Neural-network predictions for real and hypothetical materials.

We ran ML-DFT (r2SCAN) on strontium zinc oxide (I4̄2d) and found that its linear pressure coefficient of Eg is 20 meV/GPa.
When Ba₃Hf₂Se₇ (I4/mmm) is calculated with ML-r²SCAN+rVV10, the linear pressure coefficient of Eg is -38 meV/GPa.
When Magnéli phase trivanadium pentoxide (P2/c) is calculated with ML-r²SCAN+U, the linear pressure coefficient of Eg is -11 meV/GPa.
When Ba₃In₂Te₆ (C2/m) is calculated with ML-DFT (r2SCAN), the linear pressure coefficient of Eg is -66 meV/GPa.